A fitted model's guesses for known or invented materials (not first-principles results).

* Li₂P₃ (No. 12), Sᵢ defect, at the chemical potential limit most favorable to the defect: ML-r²SCAN+rVV10 with HSE06 band edges (remark: further charges may be stable) formation energy with Fermi level in mid gap 1.73 eV
* GeC (No. 160), Geᵢ defect, at the chemical potential limit most favorable to the defect: ML-r²SCAN with HSE06 band edges (remark: further charges may be stable) formation energy with Fermi level in mid gap 7.69 eV
* CaAlTaO₅ (No. 15), N_O defect, at the chemical potential limit most favorable to the defect: ML-r²SCAN with HSE06 band edges (remark: further charges may be stable) formation energy with Fermi level in mid gap 1.84 eV
* Zn₅Se₄S (No. 160), N_S defect, at the chemical potential limit most favorable to the defect: ML-r²SCAN with HSE06 band edges (remark: further charges may be stable) formation energy with Fermi level in mid gap 1.56 eV
* InSbO₄ (No. 14), Cl_O defect, at the chemical potential limit most favorable to the defect: ML-r²SCAN with HSE06 band edges (remark: further charges may be stable) formation energy with Fermi level in mid gap 1.04 eV
* ZnIn₂SnP₄ (No. 121), S_P defect: an ML model of the study of a defect (r²SCAN, against HSE06's band edges) (remark: further charges may be stable) defect's formation energy in mid-gap, under the growth that favours it 0.48 eV
* Ge₃SiO₈ (No. 154), Ir_Si defect, at the chemical potential limit most favorable to the defect: ML-r²SCAN with HSE06 band edges (remark: further charges may be stable) formation energy with Fermi level in mid gap 2.51 eV
* Sr₄RhNbO₈ (No. 65), Nb_Rh defect, at the chemical potential limit most favorable to the defect: ML-r²SCAN with HSE06 band edges (remark: further charges may be stable) formation energy with Fermi level in mid gap 1.24 eV
* BaY₂Si₂O₇Cl₂ (No. 62), P_Si defect, at the chemical potential limit most favorable to the defect: ML-r²SCAN with HSE06 band edges (remark: further charges may be stable) formation energy with Fermi level in mid gap -0.19 eV
* Ca₃Cu₂Zn₂As₄ (No. 164), La_Ca defect, at the chemical potential limit most favorable to the defect: ML-r²SCAN with HSE06 band edges (remark: further charges may be stable) formation energy with Fermi level in mid gap 0.89 eV
* GeS₂ (No. 14), Ni_Ge defect: an ML model of the study of a defect (r²SCAN+rVV10, against HSE06's band edges) (remark: further charges may be stable) defect's formation energy in mid-gap, under the growth that favours it 1.86 eV
* RbCdSb (No. 129), Te_Sb defect, at the chemical potential limit most favorable to the defect: ML-r²SCAN+rVV10 with HSE06 band edges (remark: further charges may be stable) formation energy with Fermi level in mid gap 0.36 eV